# Learned estimates of DFT results for possibly hypothetical materials (not calculations)

Calculations on NbCu2As3O10 (C2221) with ML-r2SCAN+U yield a hole mass of 7.2 m₀.
With ML-r2SCAN+rVV10, we obtain for RbGaAl2Br8 (R-3) a hole mass of 3.9 m₀.
With ML-r2SCAN+rVV10, averaged at 300 K, we obtain for Cd6CuSe2Br4N3 (Imma) an avg. mh* of 1.50 m₀.
With ML-r2SCAN+rVV10, we obtain for Ba4Si2Se5S5 (P321) a hole mass of 1.85 m₀.
Calculations on CaVGeO4F (C2/c) with ML-r2SCAN+U yield a hole mass of 7.9 m₀.
With ML-r²SCAN, we obtain for BaAlF5 (C2/c) a hole mass of 10.3 m₀.
Calculations on K2YNpSe4 (P2/m) with ML-r2SCAN+rVV10 yield a hole mass of 0.97 m₀.
Calculations on MgSiTeO5 (P-1) with ML-r2SCAN+rVV10 yield a hole mass of 2.35 m₀.
Calculations on Ca2Ga6MoO13 (P212121) with ML-r²SCAN yield a hole mass of 19.5 m₀.
With ML-r²SCAN, we obtain for Ca4S3F2 (C2/m) a hole mass of 1.14 m₀.
Calculations on RbSn2MoF8 (P-1) with ML-r2SCAN+U yield a hole mass of 4.1 m₀.
Calculations on C19H13TeO2 (P21) with ML-r2SCAN+rVV10 yield a hole mass of 6.4 m₀.
With ML-HSE06 with spin-orbit coupling where it matters, averaged at 300 K, over all directions, we obtain for AgInSi2As4 (I-4) an average effective mass of holes with the HSE06 hybrid functional of 0.33 m₀.
With ML-r2SCAN+rVV10, we obtain for Ho10H18AlN4O14P4 (P-1) a hole mass of 7.3 m₀.
Calculations on Y4Te2SeS4 (C2/m) with ML-r2SCAN+rVV10 yield a hole mass of 0.88 m₀.
With ML-HSE06 with spin-orbit coupling where it matters, averaged at 300 K, over all directions, we obtain for SrYAgS3 (Pnma) an average effective mass of holes with the HSE06 hybrid functional of 0.96 m₀.
Calculations on Ba2P2Te6 (P21/c) with ML-r2SCAN+rVV10 yield a hole mass of 1.23 m₀.
With ML-r2SCAN+U, we obtain for Mo(NO3)2 (Pa-3) a hole mass of 6.7 m₀.
Calculations on BaLaMnFeO6 (R3) with ML-r2SCAN+U yield a hole mass of 1.13 m₀.
With ML-r²SCAN, we obtain for F3AgNb2O8 (P-3m1) a hole mass of 8.5 m₀.
Calculations on Zn26SnTe27 (P3m1) with ML-r2SCAN+rVV10 yield a hole mass of 0.80 m₀.
Calculations on Cs3TlIn2TeS8 (Fmm2) with ML-r2SCAN+rVV10 yield a hole mass of 1.98 m₀.
Calculations on Ga2SeS (R3m) with ML-r2SCAN+rVV10 yield a hole mass of 0.41 m₀.
With ML-r2SCAN+rVV10, we obtain for C4H13GaN2 (P-1) a hole mass of 5.4 m₀.